Output of a DFT surrogate

## strontium vanadate fluorapatite (V3Sr5O12F), interstitial H atom (H(i))
ML-r2SCAN with HSE06 band edges results
remark: further charges may be stable
transition level above valence band (0/-1): 4.8 eV

## Ag2La2TeS3 in C2, S vacancy
ML-DFT-HSE06 results
remark: further charges may be stable
transition level above valence band (0/-1): 1.8 eV